Rough figures, taken from calculations and perturbed at random

With approximate HSE06, we obtain for Mg on Al's site next to N on O's site in α-Al2O3 [R-3c] (remark: Mg_Al–N_O(+4) can rearrange into a lower defect; Mg_Al–N_O(+4) may not be converged; N_O(+4) may not be converged) a complex binding energy (energy cost of separating the pair) for Fermi level at the valence band maximum of 1.81 eV.

With approximate HSE06, we obtain for a vacancy–sulfur defect pair (Vac(P)–S(P)) in zincblende gallium phosphide [#216] (remark: the host may rearrange around S_P–v_P(0); S_P–v_P can rearrange into a lower defect; v_P can rearrange into a lower defect) a complex binding energy (energy cost of separating the pair) for neutral pair from neutral constituents of 2.29 eV.

Calculations on a scandium–indium defect pair (Sc(Hf)–In(Hf)) in monoclinic hafnium oxide with approximate HSE06 (remark: the host may rearrange around In_Hf–Sc_Hf(+1); the host may rearrange around In_Hf(+1)) yield a complex binding energy (energy cost of separating the pair) for In(Hf)⁺ + Sc(Hf)⁰ → (In(Hf)-Sc(Hf))⁺ of 0.5 eV.

Calculations on a hydrogen–fluorine defect pair (Hᵢ–Fᵢ) in low quartz (silica) with approximate HSE06 (remark: F_i can rearrange into a lower defect) yield a complex binding energy (energy cost of separating the pair) for Fᵢ⁻ + Hᵢ⁻ → (Fᵢ-Hᵢ)²⁻ of -0.26 eV.

With approximate r²SCAN, we obtain for Ti migration by the interstitial mechanism in In2O3 [Ia-3] (bixbyite, charge +4) (remark: In r2SCAN a form with the displaced host atom further from the guest, or the host further rearranged, lies up to 0.2 eV below the lowest compact form) a 3D migration barrier of 1.46 eV.

Calculations on La on Hf's site next to interstitial H in HfSiO4 [I41/amd] with approximate HSE06 yield a transition level (0/2-) above Ev of 5.07 eV.

With approximate HSE06, we obtain for a nitrogen–fluorine defect pair (N(O)–F(O)) in bixbyite scandium oxide (remark: the host may rearrange around F_O–N_O(+5)) a transition level (5+/3+) above Ev of 0.68 eV.

With approximate HSE06, we obtain for a scandium–boron defect pair (Sc(Si)–B(Si)) in 4H-silicon carbide [#186] a double acceptor level (-/2-) below Ec of 2.05 eV.

With approximate HSE06, we obtain for a magnesium–beryllium defect pair (Mg(Ga)–Be(Ga)) in zincblende gallium arsenide a complex binding energy (energy cost of separating the pair) for neutral pair from neutral constituents of 0.09 eV.

With approximate HSE06, we obtain for a silicon-vacancy complex (Vac(Ge)–Si(Ge)) in α-germanium a complex binding energy (energy cost of separating the pair) for neutral pair from neutral constituents of 0.52 eV.

Calculations on a hydrogen–titanium defect pair (Hᵢ–Ti(Al)) in w-aluminum nitride with approximate HSE06 yield a complex binding energy (energy cost of separating the pair) for Ti(Al)⁺ + Hᵢ⁻ → (Ti(Al)-Hᵢ)⁰ of 1.1 eV.

Calculations on Li on Ga's site next to Mn on Ga's site in wurtzite GaN [P63mc] with approximate HSE06 yield a complex binding energy (energy cost of separating the pair) for Li(Ga)⁰ + Mn(Ga)⁺ → (Li(Ga)-Mn(Ga))⁺ of 1.24 eV.

Calculations on a hydrogen–carbon defect pair (Hᵢ–C(O)) in monoclinic gallium oxide with approximate HSE06 (remark: C_O–H_i(+5) may not be converged; the host may rearrange around C_O–H_i(+5); C_O(+5) may not be converged) yield a complex binding energy (energy cost of separating the pair) for Fermi level at the host's own trapped hole's level of -1.87 eV.

Calculations on Ga migration by the interstitial mechanism in HfZrO4 [Pc] (ordered ferroelectric, charge +1) with approximate r²SCAN yield a migration energy barrier along the [1 0 0] direction of 1.78 eV.

With approximate HSE06, we obtain for an oxygen–germanium defect pair (Oᵢ–Ge(La)) in A-lanthanum oxide a complex binding energy (energy cost of separating the pair) for Ge(La)⁺ + Oᵢ⁰ → (Ge(La)-Oᵢ)⁺ of -0.26 eV.

With approximate HSE06, we obtain for a niobium–chlorine defect pair (Nb(Zr)–Cl(O)) in monoclinic zirconia [#14] a complex binding energy (energy cost of separating the pair) for Cl(O)⁺ + Nb(Zr)⁰ → (Cl(O)-Nb(Zr))⁺ of 0.15 eV.

Calculations on a vacancy–oxygen defect pair (Vac(N)–O(N)) in disilicon dinitride oxide (Si₂N₂O) [#36] with approximate HSE06 (remark: v_N can rearrange into a lower defect) yield a complex binding energy (energy cost of separating the pair) for O(N)⁻ + Vac(N)⁻ → (O(N)-Vac(N))²⁻ of 0.45 eV.

Calculations on a tin–platinum defect pair (Sn(Si)–Pt(Si)) in diamond cubic silicon with approximate HSE06 yield a complex binding energy (energy cost of separating the pair) for Pt(Si)⁰ + Sn(Si)⁰ → (Pt(Si)-Sn(Si))⁰ of 0.11 eV.

With approximate HSE06, we obtain for an antimony–gallium defect pair (Sb(Si)–Ga(Si)) in zincblende Si₀.₅Ge₀.₅ (chemically ordered alloy) a complex binding energy (energy cost of separating the pair) for Fermi level at the conduction band minimum of 0.36 eV.

Calculations on silicon interstitial migration in zincblende aluminum arsenide [#216] (2+ charge state) with approximate r²SCAN (remark: At the highest saddle the closed shell isn't the lowest electronic state) yield a 3D migration barrier of 1.44 eV.

With approximate r²SCAN, we obtain for zinc interstitial migration in fluorite-type calcium fluoride [#225] (neutral charge state) a 3D migration barrier of 1.31 eV.

Calculations on a vacancy–magnesium defect pair (Vac(O)–Mg(Ti)) in tetragonal strontium titanate [#140] with approximate HSE06 (remark: sensitive to the host's soft mode; the perfect host can distort, which the reference lacks; the host may rearrange around Mg_Ti–v_O(+2); the host may rearrange around Mg_Ti(0)) yield a complex binding energy (energy cost of separating the pair) for Mg(Ti)⁰ + Vac(O)²⁺ → (Mg(Ti)-Vac(O))²⁺ of 0.24 eV.

Calculations on P migration by the interstitial mechanism in SnO2 [P42/mnm] (rutile, charge +3) with approximate HSE06 (remark: At the lowest form or the saddle a carrier is only weakly bound, and spreads over much of the supercell) yield a migration energy barrier along the [0 0 1] direction of 1.65 eV.

Calculations on a selenium–nitrogen defect pair (Se(S)–N(S)) in 2H-molybdenum disulfide [#194] with approximate HSE06 (remark: N_S–Se_S(-1) has its parts in two layers) yield an acceptor level (0/-) above Ev of 0.33 eV.

With approximate r²SCAN, we obtain for sodium interstitial migration in hexagonal boron nitride [#194] (1+ charge state) a ΔEm for migration in the (0 0 1) plane of 0 eV.

With approximate r²SCAN, we obtain for vacancy-assisted diffusion of substitutional boron on yttrium sites in rhombohedral yttrium oxyfluoride [#166] (3- charge state) (remark: The lowest form's or the saddle's largest moves, in the smaller cell and then in HSE06, add up to over 0.8 Å, so HSE06's value is less sure) a ΔEm for migration in the (0 0 1) plane of 2.97 eV.

Calculations on a hydrogen–carbon defect pair (Hᵢ–C(As)) in cubic boron arsenide [#216] with approximate HSE06 yield an acceptor level (0/-) above Ev of 0.96 eV.

Calculations on a vacancy–silver defect pair (Vac(Cd)–Ag(Cd)) in zincblende cadmium telluride with approximate HSE06 (remark: Ag_Cd–v_Cd can rearrange into a lower defect) yield a double acceptor level (-/2-) above Ev of 1.16 eV.